PtC8S4F12 (P21/c), (011) surface by ML-r2SCAN+D4 => E_vac − E_VBM 6.67 eV
ML tin monoxide/nickel disilicide (111) by ML-r2SCAN+rVV10 => ideal work of separation (unrelaxed) 0.86 J/m2
calcium scandium selenide (CaScSe2) (R-3m, no. 166) by ML-r2SCAN meta-GGA => rigidity modulus 43.9 GPa
Al4SnSb2Te (I-4), at 300 K by ML-r2SCAN+rVV10 => lattice contribution to thermal conductivity in the isotopically pure limit 24.8 W/(m·K)